Estimated by a model fitted to DFT

{"compound": "In(101) in contact with Bi2O3(010)", "method": "estimated r2SCAN+rVV10", "remark": "this method failed a lab check: a work of adhesion's change between two substrates", "ideal work of separation [J/m2]": 0.6}
{"compound": "ZrMo2(100) [Fd-3m]/Al(110) [Fm-3m] interface", "method": "estimated r2SCAN+rVV10", "ideal work of separation [J/m2]": 4.2}
{"compound": "WC(10-11) [P-6m2]/BaZnOS(011) [Cmcm] interface", "method": "estimated r2SCAN+rVV10", "remark": "this method failed a lab check: work of separation", "ideal work of separation [J/m2]": 1.7}
{"compound": "ErMg(110) [Pm-3m]/Si(100) [Fd-3m] interface", "method": "estimated r2SCAN+rVV10", "remark": "this method failed a lab check: work of separation", "ideal work of separation [J/m2]": 2.7}